PoTi3N2 in P63/mmc | ML-DFT (r2SCAN) | room-temperature resistivity: 57 μΩ cm
PWO4 in Cmmm | ML-PBEsol+U | electronic dielectric constant: 4.88
Ba3SrTi4O12 in I4mm, Bi on O's site | an ML model of the study of a defect (r²SCAN, against HSE06's band edges) (remark: further charges may be stable) | mid-gap defect formation energy in the most favourable chemical-potential limit: 2.89 eV
CaMn3Ti2O6 in C2/m | ML-r²SCAN+U | electronic dielectric constant: 6.37
a-Bi-Sn-Ga-O (cation ratio Bi:Sn:Ga = 60:20:20) | ML-r²SCAN+rVV10 (remark: a learned potential made the glass) | formation energy per atom (E_form): -1.55 eV/atom
a-Sn-Zn-Zr-O (cation ratio Sn:Zn:Zr = 45:40:15) | ML-r²SCAN+rVV10 (remark: a learned potential made the glass) | density ρ: 6.12 g/cm3
TiPd3O6 in Cmmm | ML-r²SCAN, quasi-harmonic to first order | average linear CTE at 300 K (r2SCAN): 6.3 ppm/K
CuGeO3 in P42/nmc, (203) surface | ML-DFT (r2SCAN) | E_ads(Cl) from r2SCAN: 0.30 eV
AgCu9Be5Si5Te20 in I-4, H_{i} defect | an ML model of the study of a defect (r²SCAN+rVV10, against HSE06's band edges) (remark: further charges may be stable) | mid-gap defect formation energy in the most favourable chemical-potential limit: 1.32 eV
amorphous Ge16P23Te61 | ML-r²SCAN with HSE06's shift (remark: a learned potential made the glass; this method failed a lab check) | estimated optical band gap (Tauc): 0.55 eV
amorphous silicon-arsenic-antimony-selenium (9 at.% Si, 37 at.% As, 12 at.% Sb and 42 at.% Se) | ML-r²SCAN+D3 (remark: a learned potential made the glass) | formation energy per atom (ΔE_f): -0.09 eV/atom
c-BN (110) covered by CuGa2 | ML-DFT (r2SCAN) | interfacial energy per unit area (γ_int): 3.52 J/m^2
Zn2SiO4-I | ML-DFT (r2SCAN) | average LTC at 300 K excluding isotope scattering, from r2SCAN Boltzmann transport calculations: 6.4 W/m-K
BaGa2Te4 in Fddd, N_{Te} defect | ML-hybrid DFT (HSE06) (remark: further charges may be stable) | (0/−) level relative to the valence band maximum: 0.23 eV
junction between GaAs and ZnSe0.625Te0.375 on a (110) GaAs substrate | ML-HSE06 with spin–orbit coupling (remark: this method failed a lab check) | valence-band offset (GaAs minus ZnSe0.625Te0.375): 0.29 eV
Ga2Sc3O8 in P-31m | ML-DFT (r2SCAN) | estimated E_gap: 0.00 eV
AgCeGaO4 in Imma, at 300 K | ML-r²SCAN+U | isotopically pure κ_ph: 2.18 W/m-K
cubic MnSe (100) deposited on monoclinic As2Te3 (001) | ML-r²SCAN+rVV10 (remark: this method failed a lab check) | ideal work of separation: 0.41 J/m^2
SrLa2O4 in Fd-3m, Zr_{La} defect | ML-r²SCAN with HSE06 band edges (remark: further charges may be stable) | (+/0) level relative to the valence band maximum: 4.80 eV
CaSnO3/SrSnO3 on Ba0.5Sr0.5TiO3(001) | an ML model of a dielectric-dependent hybrid with spin–orbit coupling (remark: this method failed a lab check) | valence-band offset (CaSnO3 minus SrSnO3): -0.06 eV
SeS in P-3m1 | ML-DFT (r2SCAN) | shear elastic modulus: 8.3 GPa
K4Rb2Si6Ge3Se9 in Cc | ML-DFT (r2SCAN) | m_e*: 1.15 m_e
TiW in Pm-3m | ML-DFT (r2SCAN) (remark: without LO-TO splitting) | highest phonon wavenumber at q = 0 (without LO–TO splitting): 226 cm-1
In0.1875Al0.8125As0.8125Sb0.1875/Si0.8125Ge0.1875 on GaAs(110) | ML-HSE06 with spin–orbit coupling (remark: this method failed a lab check) | valence-band offset (In0.1875Al0.8125As0.8125Sb0.1875 minus Si0.8125Ge0.1875): -0.04 eV